Neural-network predictions.

ML-r2SCAN+rVV10 with HSE06 band edges gives the Ru(0001)/monolayer GaS junction (remark: this method failed a lab check) an electron barrier of 0.82 eV. ML-r2SCAN+rVV10 with HSE06 band edges predicts that the point defect In_Cd in Cd3Te2Se (Cc) (remark: further charges may be stable) has a transition level above valence band (0/-1) of 1.68 eV. ML-r2SCAN predicts that Ag2CdSnS4 (I-42m) has a predicted band gap of 0.63 eV. ML-r2SCAN predicts that Hf2Zr3MnN6 (R-3m) has a plasma frequency of 4.16 eV. ML-r2SCAN+rVV10 gives LiBS2 (I-42d) a mean electron mass of 0.42 electron masses. ML-r2SCAN gives MgIrPdSn (F-43m) a shear modulus of 35.1 GPa. ML-r2SCAN gives Ru and Sr on each other's sites in SrRuIrB2 (I-4m2) (charge: 0) an energy to exchange two nearby atoms of 6.32 eV. ML-r2SCAN+U gives CaTiMoO6 (P42nm) a shear modulus of 79 GPa.